Surrogate-model predictions

- thallium(0001)/Mo-terminated molybdenum diboride (0001) interface: ML-r2SCAN+rVV10 (remark: this method has passed no lab check, and failed one on pairs that react) interfacial cleavage energy 2.24 J m⁻²
- hexagonal titanium diboride (0001)/tetragonal copper cadmium germanium selenide (103) junction: ML-r2SCAN+rVV10 (remark: this method failed a lab check: work of separation) work of separation (WoS) 3.58 J m⁻²
- hexagonal cadmium(10-10)/rhombohedral RbLuO2(10-14) junction: ML-r2SCAN+rVV10 (remark: this method failed a lab check: work of separation) work of separation (WoS) 0.61 J m⁻²
- orthorhombic niobium monoboride (111)/hexagonal YCu5(10-10) junction: ML-r2SCAN+rVV10 work of separation (WoS) 3.22 J m⁻²
- Ce(001) on Ta2C(0001) (anti-CdI2 structure): ML-r2SCAN+rVV10 (remark: this method has passed no lab check, and failed one on pairs that react) interfacial cleavage energy 3.55 J m⁻²
- hexagonal Ta2AlC(0001)/cubic SrPd2(100) junction: ML-r2SCAN+rVV10 work of separation (WoS) 3.38 J m⁻²
- cubic HfIr3(100)/orthorhombic Pd3Te2(010) junction: ML-r2SCAN+rVV10 work of separation (WoS) 3.63 J m⁻²
- orthorhombic Ru5Si3(010)/tungsten(110) [Im-3m] junction: ML-r2SCAN+rVV10 work of separation (WoS) 5.13 J m⁻²
- Fd-3m Ge(100) on R-3m CuInO2(11-20): ML-r2SCAN+rVV10 work of separation (WoS) 1.26 J m⁻²
- rhombohedral boron subarsenide (01-12)/cubic potassium zinc fluoride (110) junction: ML-r2SCAN+rVV10 work of separation (WoS) 1.65 J m⁻²
- cubic aluminum(110)/tetragonal CoGa3(111) junction: ML-r2SCAN+rVV10 work of separation (WoS) 2.11 J m⁻²
- trigonal barium zincate (01-12)/tetragonal InGaAs2(100) [zincblende (110)] junction: ML-r2SCAN+rVV10 work of separation (WoS) 1.18 J m⁻²
- Cmcm HfGe2(001) on Pnma TlAgTe(100): ML-r2SCAN+rVV10 (remark: this method failed a lab check: work of separation) work of separation (WoS) 0.88 J m⁻²
- trigonal tantalum hemicarbide (01-11)/tetragonal hafnium oxide (101) junction: ML-r2SCAN+rVV10 (remark: this method failed a lab check: work of separation) work of separation (WoS) 1.83 J m⁻²
- cubic hafnium carbide (100)/monoclinic scandium tantalate (110) junction: ML-r2SCAN+rVV10 (remark: this method failed a lab check: work of separation) work of separation (WoS) 1.41 J m⁻²
- palladium(001)/Li-terminated lithium aluminate (101) interface: ML-r2SCAN+rVV10 (remark: this method failed a lab check: a work of adhesion's change between two substrates) interfacial cleavage energy 0.85 J m⁻²